Estimated by a model fitted to DFT

P63/mmc Na3P(0001) on F-43m AlSb(111)A by surrogate r2SCAN+rVV10 → work of separation 1.02 J/m²
I4/m Hf5Te4(110) on Fm-3m LiI(100) by surrogate r2SCAN+rVV10 (remark: this method failed a lab check: work of separation) → work of separation 0.4 J/m²
Pmmn TaNi3(010)/I-4 Ni3P(110) junction by surrogate r2SCAN+rVV10 → work of separation 4.34 J/m²
P42/mnm IrO2(110)/P63/mmc PtSn(10-10) junction by surrogate r2SCAN+rVV10 → work of separation 1.69 J/m²
P63/mmc Ta3AlC2(0001)/Pm-3m TiRu(100) junction by surrogate r2SCAN+rVV10 → work of separation 5.47 J/m²
I-4 Ni3P(110)/Cmce KO(010) junction by surrogate r2SCAN+rVV10 (remark: this method failed a lab check: work of separation) → work of separation 0.57 J/m²
Fm-3m YH2(110) on Pm-3m TbHg(110) by surrogate r2SCAN+rVV10 → work of separation 2.06 J/m²
Cmcm ZrSi2(021)/Pm-3m Cu3Au(110) junction by surrogate r2SCAN+rVV10 → work of separation 2.87 J/m²
Ag(111) on ZrO2(100) (polar orthorhombic hafnia structure) by surrogate r2SCAN+rVV10 (remark: this method failed a lab check: a work of adhesion's change between two substrates) → work of separation 0.73 J/m²
R-3m TlErS2(0001)/F-43m GaP(111)A junction by surrogate r2SCAN+rVV10 → work of separation 0.44 J/m²
P6/mmm ScB2(0001) on Pmmn RuB2(110) by surrogate r2SCAN+rVV10 → work of separation 4.72 J/m²
P63/mmc Co(10-10)/Fm-3m YN(100) junction by surrogate r2SCAN+rVV10 (remark: this method failed a lab check: work of separation) → work of separation 1.47 J/m²